Surrogate-model predictions

Compound  Space group  Case  Functional  Remark  Result
zinc-blende ZnS  -  interstitial H beside a Ta_Zn substitution  surrogate HSE06  shallow levels aren't counted  +2/0 transition level relative to the CBM (downward) 1.86 eV
hexagonal La2O3  -  complex of a single Ba atom replacing La and substitutional C on the O site at nearest-neighbour separation  estimated HSE06  shallow levels aren't counted  E_C − ε(+5/+3) 2.65 eV
wurtzite GaN  -  O substituting for N next to a Te_N substitution  ML-HSE06  shallow levels aren't counted  +2/0 transition level relative to the CBM (downward) 0.08 eV
fluorite CeO2  -  complex of substitutional P on the Ce sublattice and interstitial Cu  estimated HSE06  shallow levels aren't counted  E_C − ε(+4/+3) 3.12 eV
germanium  -  Ag at a site normally held by Ge as a nearest neighbour of a single Zn atom replacing Ge  ML-estimated HSE06  shallow levels aren't counted  charge transition level (-2/-3) below the conduction band minimum 0.05 eV
bixbyite In2O3  -  Mn interstitial and the Mo_In substitutional defect on neighbouring sites  ML-estimated HSE06  shallow levels aren't counted  transition level below conduction band (+6/+5) 2.14 eV
θ-Al2O3  -  nearest-neighbour configuration of the Mn_i defect and Mn occupying one Al site  estimated HSE06  shallow levels aren't counted  CBM-referenced depth of ε(+1/0) 3.11 eV
wurtzite ZnO  P63mc  nearest-neighbour pair of Ti at a site normally held by Zn and Te occupying one O site  surrogate HSE06  shallow levels aren't counted  +2/+1 level below the conduction band minimum 0.28 eV